Estimated by a model fitted to DFT

GaP (space group F-43m), Cu migration by the vacancy mechanism, zinc-blende, on Ga's site, paired with a vacancy of Ga, charge -5 / surrogate r²SCAN / migration barrier 1.96 eV
fluorite CaF2, N at the F position neighboring interstitial H / estimated HSE / binding energy of the complex for N_{F}[-] + H_{i}[+] ⇌ (N_{F}-H_{i})[0] (positive if bound) 2.5 eV
o-HfO2 (space group #29), La at the Hf position neighboring interstitial Cu / ML-predicted HSE (remark: shallow levels aren't counted) / double donor level (2+/+) above Ev 0.77 eV
sphalerite ZnSe, C at the Zn position neighboring Lu at the Zn position / surrogate HSE (remark: shallow levels aren't counted) / transition level (+/-) above Ev 1.88 eV
bixbyite Sc2O3, Br interstitial migration, q=-1 / surrogate HSE / migration barrier 1.66 eV
Si (space group Fd-3m), H migration by the vacancy mechanism, diamond-cubic, on Si's site, paired with a vacancy of Si, charge -1 / ML-estimated r²SCAN / migration barrier 1.87 eV
ZnGaInO4 (space group #10), F at the O position neighboring Te at the O position, alloy in an ordered configuration / surrogate HSE / binding energy of the complex for F_{O}[+] + Te_{O}[0] ⇌ (F_{O}-Te_{O})[+] (positive if bound) 0.3 eV
hexagonal GeO2, C at the Ge position neighboring Mo at the Ge position / ML-predicted HSE / binding energy of the complex for C_{Ge}[0] + Mo_{Ge}[0] ⇌ (C_{Ge}-Mo_{Ge})[0] (positive if bound) 0.64 eV
α-Al2O3 (space group #167), C at the Al position neighboring Na at the Al position / surrogate HSE / binding energy of the complex for C_{Al}[+] + Na_{Al}[-] ⇌ (C_{Al}-Na_{Al})[0] (positive if bound) 1.76 eV
low quartz (SiO2), Ca at the Si position neighboring Nb at the Si position / estimated HSE / binding energy of the complex for Ca_{Si}[+] + Nb_{Si}[+] ⇌ (Ca_{Si}-Nb_{Si})[2+] (positive if bound) 0.34 eV
4H-SiC, Al at the C position neighboring Ge at the Si position / ML-estimated HSE / binding energy of the complex for Al_{C}[+] + Ge_{Si}[0] ⇌ (Al_{C}-Ge_{Si})[+] (positive if bound) 0.21 eV
zinc-blende GaAs (space group F-43m), N on As's site next to Sr on Ga's site / ML-estimated HSE / binding energy of the complex for neutral defects (positive if bound) 0.96 eV
C (space group Fd-3m), vacancy of C next to interstitial Cu / ML-HSE / binding energy of the complex for V_{C}[0] + Cu_{i}[+] ⇌ (V_{C}-Cu_{i})[+] (positive if bound) 4.31 eV
cubic Y2O3 (space group Ia-3), Si on Y's site next to W on Y's site / surrogate HSE (remark: shallow levels aren't counted) / triple acceptor level (2-/3-) above Ev 5.56 eV
baddeleyite (ZrO2), In at the Zr position neighboring interstitial Na / estimated HSE (remark: shallow levels aren't counted) / transition level (0/2-) above Ev 5.19 eV
β-Si3N4, Hf interstitial migration, q=+1 / estimated HSE / migration barrier 0.97 eV
zinc-blende GaSb, Zr interstitial migration, q=+2 / ML-predicted r²SCAN / migration barrier 1.54 eV
2H-WSe2, P at the Se position neighboring interstitial K / ML-predicted HSE / binding energy of the complex for p-type limit, EF = Ev (positive if bound) 0.37 eV
diamond-cubic Ge, Ru interstitial migration, q=+2 / surrogate r²SCAN / migration barrier 0.91 eV
zincite (ZnO), Si at the Zn position neighboring interstitial Mn / estimated HSE / binding energy of the complex for neutral defects (positive if bound) 0.38 eV
β-Ga2O3 (space group C2/m), vacancy of Ga next to a vacancy of Ga / ML-predicted HSE (remark: shallow levels aren't counted) / transition level (0/2-) above Ev 1.9 eV
ZrHfO4 (space group #7), Ga at the Hf position neighboring Lu at the Zr position, alloy in an ordered configuration / ML-estimated HSE / binding energy of the complex for Ga_{Hf}[-] + Lu_{Zr}[-] ⇌ (Ga_{Hf}-Lu_{Zr})[2-] (positive if bound) -0.05 eV
ZrSiO4 (space group I41/amd), interstitial H next to interstitial vanadium (V, which isn't a vacancy) / ML-predicted HSE (remark: shallow levels aren't counted) / double donor level (2+/+) above Ev 3.84 eV
zircon-type HfSiO4, Mo interstitial migration, q=+3 / ML-r²SCAN / migration barrier 0.99 eV